Machine-learning estimates, not calculations

crystal, method, remark, work per unit area to separate the interface into two free surfaces [J/m²]
Cmcm ZrSi2(010) on P42/ncm AuBr(001), surrogate r²SCAN+rVV10, this method failed a lab check: work of separation, 1.6
F-43m GaP(111)A on R-3 SbI3(0001), surrogate r²SCAN+rVV10, -, 0.5
R-3m PdCoO2(0001) on an I41/amd SrCu2O2(100) substrate, surrogate r²SCAN+rVV10, this method failed a lab check: work of separation, 2.1
P63/mmc Zr3Al3C5(0001) on an I4/mcm Zr2Ni(110) substrate, surrogate r²SCAN+rVV10, -, 3.2
P63/m Nb3S4(11-20) on a Pm-3m ZrRu(100) substrate, surrogate r²SCAN+rVV10, -, 2.5
Pm-3m HoHg(111) on a P6/mmm magnesium diboride (10-11) substrate, surrogate r²SCAN+rVV10, -, 2.3
Fm-3m palladium(100) on a P63/mcm Zr5Si3(10-11) substrate, surrogate r²SCAN+rVV10, -, 4.7
F-43m gallium phosphide (100) on a P4/nmm SrTiN2(001) substrate, surrogate r²SCAN+rVV10, -, 1.3